Throughout this document, values are a machine-learned model's estimates of what the named functional would produce, not calculations or measurements. Some random noise has been added.

In estimated r2SCAN meta-GGA, the segregation energy (final minus initial energy as the dopant leaves the semiconductor interior for the best interface site) associated with the Zr interstitial at the interface between Hf3Si2 and Si(111) (remark: an idealized interface) is about -2.0 eV.
For reference, the estimated r2SCAN meta-GGA segregation energy (dopant energy at the best interface site minus that inside the semiconductor) for In on a host lattice site at the interface between Lu and Si(110) (remark: an idealized interface) is -1.4 eV.
The estimated r2SCAN meta-GGA data give the interfacial segregation energy for Be on a host lattice site located at the Si(110)/TiIr boundary (remark: an idealized interface) as about -2.05 eV.
With exchange and correlation described by estimated r2SCAN meta-GGA, the solute segregation energy (energy with the dopant at its preferred interface site less that with it in the semiconductor) for interstitial S at the buried interface of Ta5Si3-covered SiGe(001) (remark: an idealized interface) is about -3.2 eV.
For the Rh2Ge/SiGe(001) interface with Zn occupying one Si site (remark: an idealized interface), the segregation energy per atom (most stable interface position minus a position inside the semiconductor) expected from estimated r2SCAN meta-GGA is -0.9 eV.
Estimated r2SCAN meta-GGA puts the segregation energy per dopant atom for one Al atom in an interstitial position where TaRu (relaxed from COD 1523017) meets Si(111) (remark: an idealized interface) at about -2.57 eV.
The predicted bulk-to-interface segregation energy for an interface between W and Si(001) containing the Bi-on-Si substitution (remark: an idealized interface), using estimated r2SCAN meta-GGA, is about -1.7 eV.
